Machine-learning estimates, not calculations

1. o-HfO2 (Pca21), nearest-neighbour configuration of Lu on the Hf sublattice and Lu substituting for Hf: surrogate HSE06 binding energy in the neutral charge state 0.73 eV
2. silicon, nearest-neighbor pair of an extra, interstitial cobalt atom and substitutional nitrogen on the silicon sublattice: ML-estimated HSE06 defect-pair binding energy for N_Si(-1) + Co_i(+1) → N_Si–Co_i(0) 1.57 eV
3. α-Al2O3, substitutional carbon on the aluminum sublattice paired with a sodium atom at an interstitial site: surrogate HSE06 binding energy (positive if they attract) (Fermi level at mid-gap) 0.46 eV